{"formula": "double-layer WLi2S4", "xc": "ML-r2SCAN+rVV10", "remark": "this method failed a lab check", "work of separation [J/m²]": 0.18}
{"formula": "CdS(0001) covered by TiAl3", "xc": "ML-DFT (r2SCAN)", "interface energy [J/m²]": 0.3}
{"formula": "SiO2/HfO2 (amorphous, oxide dipole layer with Ce/Pr = 75/25)", "xc": "ML-DFT (r2SCAN)", "remark": "a learned potential made the glass; this method failed a lab check; the HfO2 is largely crystalline", "threshold shift [V]": -0.50}
{"formula": "Y13Gd3O23", "sg": "#1", "xc": "ML-DFT (r2SCAN)", "bulk modulus [GPa]": 140}
{"formula": "Ge(100) [Fd-3m] covered by MgCu2(100) [Fd-3m]", "xc": "ML-r2SCAN+rVV10 with HSE06 band edges", "remark": "this method failed a lab check", "electron barrier [eV]": 0.6}
{"formula": "K6Te2Se", "sg": "#71", "case": "vacant Se site (Va_Se)", "xc": "ML-DD-RSH-CAM", "remark": "further charges may be stable", "transition level above valence band (0/-1) [eV]": 4.2}
{"formula": "HfTa2Ga", "sg": "Cmcm", "case": "(110) surface", "xc": "ML-DFT (r2SCAN)", "surface energy [J/m2]": 2.2}
{"formula": "Hg2Zn3BeSe6", "sg": "#8", "xc": "ML-r2SCANh", "electronic permittivity": 7.0}
{"formula": "(10-1) C7H12Cl2O surface", "sg": "#2", "case": "from the bulk band edges", "xc": "ML-hybrid DFT (HSE06)", "ionization energy [eV]": 6.5}
{"formula": "SnTe4Pt7S12", "sg": "#4", "xc": "ML-r2SCAN+rVV10", "hole mass [m_e]": 1.0}
{"formula": "amorphous silicon aluminum boron oxide (Si0.55Al0.38B0.07O1.775)", "xc": "ML-r2SCAN+rVV10", "remark": "a learned potential made the glass", "density [g/cm³]": 2.4}
{"formula": "Ta4Ti2MnNi3", "sg": "P-42m", "case": "(101) surface", "xc": "ML-DFT (r2SCAN)", "adsorption energy of CO by r2SCAN [eV]": -3.1}
{"formula": "ReTi2Ta2Lu6O20", "sg": "#20", "xc": "ML-DFT (r2SCAN)", "remark": "without LO-TO splitting", "highest zone-center phonon frequency [cm-1]": 845}
{"formula": "LaMg6Si2", "sg": "C2/m", "case": "(001) surface", "xc": "ML-DFT (r2SCAN)", "surface energy [J/m2]": 0.8}
{"formula": "AlP/Al0.6875Ga0.3125As0.875P0.125 heterostructure, coherently strained to (001)-oriented GaP", "xc": "ML-HSE06 + spin-orbit coupling", "remark": "this method failed a lab check", "electron barrier from the first layer into the second [eV]": 0.3}
{"formula": "(101) Be12Zr surface", "sg": "#139", "xc": "ML-RPBE", "adsorption energy of O by RPBE [eV]": -2.3}
{"formula": "P212121 GeF2(101) on R-3m Bi2Se3(0001)", "xc": "ML-r2SCAN+rVV10 with HSE06 band edges", "valence offset (film less substrate) [eV]": -1.3}
{"formula": "La3Hf9Cd4Tc8", "sg": "P4/mmm", "xc": "ML-DFT (r2SCAN)", "bulk modulus [GPa]": 102}
{"formula": "amorphous scandium silicon lanthanum oxide (Sc0.65Si0.26La0.09O1.63)", "xc": "ML-DFT (r2SCAN)", "remark": "a learned potential made the glass", "predicted gap with tail states [eV]": 4.2}
{"formula": "CaTl4O3", "sg": "#166", "xc": "ML-hybrid DFT (HSE06)", "electronic permittivity": 7.9}
{"formula": "PdTiO4", "sg": "#109", "case": "temperature: 300", "xc": "ML-DFT (r2SCAN)", "mean lattice thermal conductivity with one isotope of each element at 300 K by the Boltzmann equation in r2SCAN [W/(m K)]": 11}
{"formula": "Fe4AlSc3F24", "sg": "#148", "xc": "ML-DFT (r2SCAN)", "formation energy [eV/atom]": -3.4}
{"formula": "SrSiO3", "sg": "#62", "case": "Sr–Si antisite pair, charge: 0", "xc": "ML-DFT (r2SCAN)", "energy to exchange two nearby atoms [eV]": 6.3}
{"formula": "CaZn2P2(0001) [P-3m1]/BeTe(111)B [F-43m] heterojunction", "xc": "ML-r2SCAN+rVV10 with HSE06 band edges", "valence offset (film less substrate) [eV]": 0.3}